Learned estimates of DFT results for possibly hypothetical materials (not simulated directly):

Calculations on AuIn₃Pd₄ (P4/mmm, No. 123) with ML-r2SCAN yield an avg. Im ε_inter for λ from 800 to 2500 nm of 19.2. With ML-r2SCAN, we obtain for MgN₂Zr (R3̄m, No. 166) an effective LO phonon energy ħω_LO of 79.7 meV.